Estimated by a model fitted to DFT

{"compound": "zinc-blende InP", "space_group": "F-43m", "system": "interstitial Cr next to interstitial O", "method": "estimated HSE06", "binding energy (neutral pair from neutral constituents, positive if bound) [eV]": 0.37}
{"compound": "α-Al2O3", "space_group": "R-3c", "system": "Ba on Al's site next to Be on Al's site", "method": "ML-predicted HSE06", "binding energy (E_F = E_v + E_g/2, positive if bound) [eV]": 0.08}
{"compound": "2H-tungsten diselenide", "system": "(Kᵢ–Hᵢ) defect complex", "method": "ML-estimated HSE06", "binding energy (neutral pair from neutral constituents, positive if bound) [eV]": 0.21}
{"compound": "zircon-type hafnium silicate", "system": "(Coᵢ–Va_O) defect complex", "method": "surrogate HSE06", "binding energy (Va_O⁺² + Coᵢ⁺¹ ⇌ (Va_O-Coᵢ)⁺³, positive if bound) [eV]": -0.03}